This document contains no calculations or measurements, only machine-learned estimates of what each named method would give. Some random noise has been added.

Here the best-site segregation energy (interface minus semiconductor interior) for an interface between ErBi (relaxed from COD 1539423) and Si(111) containing Ge at a site normally held by Si (remark: an idealized interface) is given by ML-estimated r2SCAN as -0.1 eV.
Within the ML-estimated r2SCAN approximation, the segregation energy (negative when the best interface site is more stable than a site inside the semiconductor) for an interstitial Au atom at an interface site in the ScNiSi (relaxed from COD 1523283)/Si(111) stack (remark: an idealized interface) takes the value -0.7 eV.
Within the ML-estimated r2SCAN approximation, the segregation energy per dopant atom for the Pt_i defect at the junction of Hf3Si2 and Si(100) (remark: an idealized interface) takes the value -2.47 eV.
If you need the segregation energy (negative when the best interface site is more stable than a site inside the semiconductor) for an extra Al atom between lattice sites at the interface of TiN on Si(110) (remark: an idealized interface), ML-estimated r2SCAN gives -3.2 eV.
Checked the ML-estimated r2SCAN solute segregation energy (energy with the dopant at its preferred interface site less that with it in the semiconductor) for the Ir2Si (Co2Si type)/Si(110) interface with interstitial Mo (remark: an idealized interface) and got -2.49 eV.
The ML-estimated r2SCAN dopant segregation energy for an interface between NiGe and SiGe(110) containing Ru at an interstitial site (remark: an idealized interface) is about -1.63 eV.
